Estimated by a model fitted to DFT

CoSn$_{2}$ (110)/NbAs$_{2}$ (20$\bar{1}$) was studied in surrogate r2SCAN+rVV10, where its work of separation equals 1.6 J/m².
Pnma Co2Si(001) on Pm-3m PdCu3(100) was studied in surrogate r2SCAN+rVV10, where its work of separation equals 3.49 J/m².
Within surrogate r2SCAN+rVV10, In (001)/Zr$_{2}$Ni (101) is found to have a work of separation of 2.6 J/m².
Within surrogate r2SCAN+rVV10, InF$_{3}$ (01$\bar{1}$2)/LaYO$_{3}$ (110) is found to have a work of separation of 1.81 J/m².